Estimates, from a fitted model

For each compound: ML-estimated fundamental band gap [electron volts]; ML-estimated bulk modulus [gigapascals]; ML-estimated rigidity modulus [GPa]; ML-estimated thermal conductivity [W/(m K)]
CeAs2N2O8: 3.37 37 19 2.5
NbSb2Te4: 0.31 39 22 1.0
Ho4Na3SbAs2O11: 3.71 80 39 1.7
Au2SnCe3K2O7: 2.14 75 36 1.5
Zn0.94Mn0.06Te: 2.30 49 22 5.8
Gd2Na2Sb2Se9 (C2/m): 1.21 36 16 0.78
Al0.9Ga0.1As0.4Sb0.6: 1.53 64 35 9
Be0.31Hg0.69Te: 0.82 46 19 0.9
K3ZnFe5O10: 2.14 79 30 3.6
LaBiCl2O2: 3.49 66 31 1.1
Ca2SiSe2O2: 3.78 60 29 2.1
Cu2ZnSn0.88Ge0.12S4: 1.55 72 30 3.9
Cs0.6Rb2.4BiSe3 (P213): 1.74 14 7.5 0.45
CrSb2Br2O11: 2.63 31 19 2.2
Na0.1Li0.9I3O8: 3.96 31 17 1.1
Sc0.7Ga0.3N (P63mc): 2.60 180 100 7.7
InP0.86Sb0.14: 1.01 65 31 11
ordered TlTe0.5Se1.5: 1.13 21 11 0.44
BRu0.75Rh0.25S: 1.05 160 80 9
Sr2MoCl0.01O3F1.99: 1.30 90 44 2.9
Ge0.98Sn0.02S: 1.57 36 22 1.7
K3HoSb2: 0.89 20 11 1.1
Bi4Ta3Pr3C3O24: 3.43 100 48 1.1
In4Cd2Gd2Si2O15: 3.96 140 54 2.4